Estimates, from a fitted model

For each compound: ML-estimated band gap [eV]; ML-estimated bulk modulus B [GPa]
Ge0.6Ag2Si0.4CdS4 | 2.40 59
Nd6GdTmV2O17 | 3.03 132
Mn0.4Zn0.6SiN2 | 3.88 194
Cd<sub>4</sub>Sb<sub>1.8</sub>Rh<sub>0.2</sub>I<sub>3</sub> | 1.75 25.6
Gd2W3O12 (space group Pbcn) | 4.62 59
Sr<sub>0.1</sub>Mg<sub>0.9</sub>SiN<sub>2</sub> | 5.25 173
GeBi<sub>1.6</sub>Sb<sub>0.4</sub>Te<sub>4</sub> | 0.24 36.1
Li<sub>2</sub>SrTe<sub>4</sub>Hf | 1.52 28.4
Ag1.2CoCu0.8Se4Sn | 1.02 53
Cd<sub>3</sub>AsSe<sub>4</sub>Br | 2.18 30.9
Zr<sub>0.2</sub>Si<sub>1.8</sub>Te<sub>3</sub> | 1.14 18.4
Tl4GeSe4 (space group P21/c) | 1.39 19.5
CrGe<sub>0.6</sub>Pb<sub>0.4</sub>Te<sub>3</sub> (space group R-3, No. 148) | 0.20 35.5
Zn<sub>2</sub>LaInTe<sub>5</sub> (space group Cmc2<sub>1</sub>, No. 36) | 1.17 35.9
Rb4LiAl3O7 | 5.58 62
Gd2Te2.1O0.9 (space group C2/m) | 1.27 53
Na<sub>1.7</sub>ZnAg<sub>0.3</sub>SnSe<sub>4</sub> | 1.94 27.2
Sr<sub>3</sub>As<sub>14</sub> | 1.10 28.0
Mg6Zn3Sb2As4 | 0.78 51
YbMnO4 | 2.10 139
NiC2(ON)2 | 3.43 37.9
ReAs<sub>2</sub>Tl<sub>2</sub>CO<sub>9</sub> | 2.33 26.7
Al<sub>2</sub>TeO<sub>4</sub> | 3.97 72
Ti2CuNiO6 | 2.33 164